Approximate values from a learned model for real and hypothetical materials (not calculations):

CsHgSb (I4/mmm), missing Cs atom by ML-r2SCAN with HSE06 band edges (remark: further charges may be stable) → (0/-) acceptor level above the valence band 0.07 eV
Ag₂BaSnSe₄(001)/GeSe(100) heterojunction by ML-r2SCAN+rVV10 with HSE06 band edges → hole barrier from Ag₂BaSnSe₄ into GeSe 0.20 eV
Ca3Y3MgS8 (R-3m) by ML-HSE06 hybrid DFT → predicted energy gap 0.00 eV
Mo(110) on Sc-ended ScB2(0001) (aluminium diboride structure) by ML-r2SCAN+rVV10 (remark: this method failed a lab check) → interface separation energy 3.88 J m⁻²
AcScGaN₃ (P1) by ML-r2SCAN meta-GGA (remark: without LO-TO splitting) → maximum zone-center phonon frequency (no LO-TO splitting) 690 cm-1
NaSrBi (Pnma) by ML-r2SCAN+rVV10 → electron effective mass 0.125 mₑ
La3RuON4 (P4/mbm), (100) surface by ML-r2SCAN+rVV10 → surface energy per unit area 1.27 J m⁻²
amorphous Si46Y27Al27 oxide by ML-r2SCAN with HSE06's shift (remark: a learned potential made the glass; this method failed a lab check) → predicted band gap energy by the Tauc method 6.40 eV